Machine-learning estimates, not calculations

With ML-estimated r2SCAN+rVV10, we obtain for SrS2(112) on top of InN(10-10) an ideal work of separation (W_sep) of 1.7 J/m^2.
With ML-estimated r2SCAN+rVV10, we obtain for P6/mmm TiB2(0001) on Pnma SrCaGe(001) (remark: this method failed a lab check: work of separation) an ideal work of separation (W_sep) of 2.2 J/m^2.
With ML-estimated r2SCAN+rVV10, we obtain for PtCoO2(0001) on top of FeNi(101) an ideal work of separation (W_sep) of 5.8 J/m^2.
Calculations on Cu2SnTe3(010) on top of MgRh2O4(110) with ML-estimated r2SCAN+rVV10 (remark: this method failed a lab check: work of separation) yield an ideal work of separation (W_sep) of 1.6 J/m^2.
With ML-estimated r2SCAN+rVV10, we obtain for a film of Ga(010) on HfO2(001) (tetragonal zirconia type) (remark: this method failed a lab check: a work of adhesion's change between two substrates) a separation work of 0.9 J/m^2.
Calculations on Ta2N(10-10) on top of tetragonal HfO2(001) with ML-estimated r2SCAN+rVV10 (remark: this method failed a lab check: work of separation) yield an ideal work of separation (W_sep) of 3.1 J/m^2.
Calculations on NiB(010) on top of RbNdSe2(10-11) with ML-estimated r2SCAN+rVV10 (remark: this method failed a lab check: work of separation) yield an ideal work of separation (W_sep) of 0.6 J/m^2.
Calculations on a film of CoAl(110) on wolframite-structured InTaO4(010) with ML-estimated r2SCAN+rVV10 (remark: this method failed a lab check: a work of adhesion's change between two substrates) yield a separation work of 1.8 J/m^2.
Calculations on Sm(0001) on top of ZnGeP2(101) with ML-estimated r2SCAN+rVV10 (remark: this method failed a lab check: work of separation) yield an ideal work of separation (W_sep) of 2.4 J/m^2.
With ML-estimated r2SCAN+rVV10, we obtain for Pm-3m CoGa(110) on Fm-3m Li2S(111) (remark: this method failed a lab check: work of separation) an ideal work of separation (W_sep) of 0.5 J/m^2.
Calculations on Bi2O2Se(103) on top of orthorhombic CsPbBr3(010) with ML-estimated r2SCAN+rVV10 yield an ideal work of separation (W_sep) of 0.5 J/m^2.
With ML-estimated r2SCAN+rVV10, we obtain for NiFe2O4(100) [spinel (110)] on top of InGaP2(100) [zincblende (110)] an ideal work of separation (W_sep) of 1.5 J/m^2.
With ML-estimated r2SCAN+rVV10, we obtain for Ti3AlC2(0001) on top of Lu2WO6(001) (remark: this method failed a lab check: work of separation) an ideal work of separation (W_sep) of 3.4 J/m^2.
With ML-estimated r2SCAN+rVV10, we obtain for HfN(100) on top of TbN(100) (remark: this method failed a lab check: work of separation) an ideal work of separation (W_sep) of 2 J/m^2.
With ML-estimated r2SCAN+rVV10, we obtain for CuAu3(110) on top of CuAu(101) an ideal work of separation (W_sep) of 2.4 J/m^2.
Calculations on YScO3(001) on top of InGaP2(112) [zincblende (110)] with ML-estimated r2SCAN+rVV10 yield an ideal work of separation (W_sep) of 1.5 J/m^2.
Calculations on Fm-3m Cu(110) on R-3m PtCoO2(0001) with ML-estimated r2SCAN+rVV10 yield an ideal work of separation (W_sep) of 4.9 J/m^2.
Calculations on Cmcm YSi(010) on Pm-3m YbIn(110) with ML-estimated r2SCAN+rVV10 yield an ideal work of separation (W_sep) of 1.8 J/m^2.
Calculations on VTc(110) on top of MoGe2(001) with ML-estimated r2SCAN+rVV10 yield an ideal work of separation (W_sep) of 4.1 J/m^2.
Calculations on PtSe2(0001) on top of RbLaSe2(11-20) with ML-estimated r2SCAN+rVV10 (remark: this method failed a lab check: work of separation) yield an ideal work of separation (W_sep) of 0.4 J/m^2.
Calculations on Ca(111) on W2C(101) (ζ-Fe2N structure) with ML-estimated r2SCAN+rVV10 (remark: this method has passed no lab check, and failed one on pairs that react) yield a separation work of 2.5 J/m^2.
Calculations on SnO2(100) on top of Sr2ZnN2(001) with ML-estimated r2SCAN+rVV10 yield an ideal work of separation (W_sep) of 1 J/m^2.
With ML-estimated r2SCAN+rVV10, we obtain for WN(0001) on top of AlB2-type YSi2(10-11) an ideal work of separation (W_sep) of 4 J/m^2.
With ML-estimated r2SCAN+rVV10, we obtain for P63/mmc Ti2AlN(0001) on Cmcm BaZnOS(011) (remark: this method failed a lab check: work of separation) an ideal work of separation (W_sep) of 1.7 J/m^2.
Calculations on Na(110) on top of Ti3InN(111) with ML-estimated r2SCAN+rVV10 yield an ideal work of separation (W_sep) of 1.2 J/m^2.
With ML-estimated r2SCAN+rVV10, we obtain for P6/mmm LaZn5(0001) on Fm-3m Rb2O(110) (remark: this method failed a lab check: work of separation) an ideal work of separation (W_sep) of 1.2 J/m^2.
Calculations on Ni3Sn4(001) on top of Nb2C(100) with ML-estimated r2SCAN+rVV10 yield an ideal work of separation (W_sep) of 2.8 J/m^2.
Calculations on VTc(110) on top of Cu3PSe4(010) with ML-estimated r2SCAN+rVV10 (remark: this method failed a lab check: work of separation) yield an ideal work of separation (W_sep) of 2.9 J/m^2.
With ML-estimated r2SCAN+rVV10, we obtain for I4/mmm TiGa3(001) on Im-3m Ta(100) an ideal work of separation (W_sep) of 3.7 J/m^2.
Calculations on Fddd BaAu2P4(011) on Pnma Ca3SiO(110) with ML-estimated r2SCAN+rVV10 yield an ideal work of separation (W_sep) of 1.7 J/m^2.
Calculations on LaPt2(100) on top of cubic ZnS(110) with ML-estimated r2SCAN+rVV10 (remark: this method failed a lab check: work of separation) yield an ideal work of separation (W_sep) of 1.6 J/m^2.
With ML-estimated r2SCAN+rVV10, we obtain for Mo2C(010) on top of HfTe2(0001) an ideal work of separation (W_sep) of 1.5 J/m^2.